Estimates for ideal, clean interfaces

According to ML-estimated r²SCAN+rVV10, hexagonal Pm (0001) covered by α-MoGe2 (001) has a W_sep of 3 J/m2.

At the ML-estimated r²SCAN+rVV10 level, orthorhombic CrB (111) covered by hexagonal Re (10-11) shows a W_sep of 5.6 J/m2.

According to ML-estimated r²SCAN+rVV10, orthorhombic Si2N2O (010) covered by orthorhombic SrCaGe (100) has a W_sep of 2.5 J/m2.

At the ML-estimated r²SCAN+rVV10 level, cubic K2O (111) covered by fcc Al (111) (remark: this method failed a lab check: work of separation) shows a W_sep of 0.4 J/m2.

At the ML-estimated r²SCAN+rVV10 level, trigonal SrSb2O6 (11-20) covered by tetragonal V5Si3 (101) (remark: this method failed a lab check: work of separation) shows a W_sep of 3.4 J/m2.

According to ML-estimated r²SCAN+rVV10, Au (001) bonded to AlF3 (10−10) (rhombohedral trifluoride type) (remark: this method failed a lab check: a work of adhesion's change between two substrates) has a W_sep of 0.2 J/m2.

According to ML-estimated r²SCAN+rVV10, P41212 SiO2(001) on P4/nmm BaHI(001) has a W_sep of 0.6 J/m2.

According to ML-estimated r²SCAN+rVV10, tetragonal SrMoO4 (001) covered by orthorhombic CoB (210) (remark: this method failed a lab check: work of separation) has a W_sep of 0.8 J/m2.

According to ML-estimated r²SCAN+rVV10, Im-3m Ra(100) on P42/mcm AgTaF6(001) (remark: this method failed a lab check: work of separation) has a W_sep of 1.9 J/m2.

According to ML-estimated r²SCAN+rVV10, Im-3m Nb(110) on Pm-3m RuAl(100) has a W_sep of 5.5 J/m2.

According to ML-estimated r²SCAN+rVV10, fcc Pd (100) covered by hexagonal Ru (10-10) has a W_sep of 4.8 J/m2.

At the ML-estimated r²SCAN+rVV10 level, tetragonal ZrH2 (101) covered by monoclinic MoO2 (10-1) shows a W_sep of 3 J/m2.

According to ML-estimated r²SCAN+rVV10, cubic Li2AgSb (100) covered by bcc Na (100) (remark: this method failed a lab check: work of separation) has a W_sep of 0.7 J/m2.

According to ML-estimated r²SCAN+rVV10, antiperovskite Na3OCl (110) covered by orthorhombic Zn2SnO4 (100) [spinel (110)] has a W_sep of 2.2 J/m2.

According to ML-estimated r²SCAN+rVV10, hexagonal ScTe (10-10) covered by orthorhombic YSi (001) has a W_sep of 0.7 J/m2.

At the ML-estimated r²SCAN+rVV10 level, triclinic HfZrO4 (001) [baddeleyite (001)] covered by rhombohedral SnSb2Te4 (0001) shows a W_sep of 0.4 J/m2.

At the ML-estimated r²SCAN+rVV10 level, hexagonal Re (10-11) covered by α-Ti3SiC2 (0001) shows a W_sep of 5.7 J/m2.

According to ML-estimated r²SCAN+rVV10, hexagonal LiO (11-20) covered by hexagonal AlB2 (0001) (remark: this method failed a lab check: work of separation) has a W_sep of 5.3 J/m2.

According to ML-estimated r²SCAN+rVV10, Pb (001) bonded to CeO2 (110) (fluorite type) (remark: this method failed a lab check: a work of adhesion's change between two substrates) has a W_sep of 0.8 J/m2.

At the ML-estimated r²SCAN+rVV10 level, α-Ti3AlC2 (0001) covered by trigonal Co2AlSi2 (11-20) shows a W_sep of 4.4 J/m2.

At the ML-estimated r²SCAN+rVV10 level, Immm Ti3B4(001) on P63/mmc Hf(10-10) shows a W_sep of 3.6 J/m2.

At the ML-estimated r²SCAN+rVV10 level, monoclinic BiSe2 (100) covered by hexagonal Co (0001) (remark: this method failed a lab check: work of separation) shows a W_sep of 2.3 J/m2.

According to ML-estimated r²SCAN+rVV10, cubic Si (110) covered by orthorhombic RuB2 (110) (remark: this method failed a lab check: work of separation) has a W_sep of 3.2 J/m2.

According to ML-estimated r²SCAN+rVV10, orthorhombic Bi2SiO5 (110) covered by monoclinic La2Si2O7 (011) has a W_sep of 1.6 J/m2.

According to ML-estimated r²SCAN+rVV10, rhombohedral KErTe2 (10-11) covered by cubic RuAl (110) (remark: this method failed a lab check: work of separation) has a W_sep of 0.9 J/m2.

According to ML-estimated r²SCAN+rVV10, tetragonal Ba2HfS4 (001) covered by orthorhombic Nb2C (100) (remark: this method failed a lab check: work of separation) has a W_sep of 1.9 J/m2.

At the ML-estimated r²SCAN+rVV10 level, Al (001) bonded to YVO4 (110) (zircon type) (remark: this method failed a lab check: a work of adhesion's change between two substrates) shows a W_sep of 0.9 J/m2.

At the ML-estimated r²SCAN+rVV10 level, orthorhombic Sr2SnS4 (010) covered by orthorhombic LaRh (010) (remark: this method failed a lab check: work of separation) shows a W_sep of 1.1 J/m2.

According to ML-estimated r²SCAN+rVV10, tetragonal Ca4Sb2O (001) covered by cubic SrTe (100) has a W_sep of 0.9 J/m2.

At the ML-estimated r²SCAN+rVV10 level, trigonal SnSe2 (0001) covered by trigonal BaZnO2 (10-10) shows a W_sep of 0.4 J/m2.

According to ML-estimated r²SCAN+rVV10, cubic CsPbBr3 (110) covered by hexagonal MoN (10-10) (remark: this method failed a lab check: work of separation) has a W_sep of 1 J/m2.

According to ML-estimated r²SCAN+rVV10, P42/mnm RuO2(100) on Pmmn Cu3Al(100) has a W_sep of 2.6 J/m2.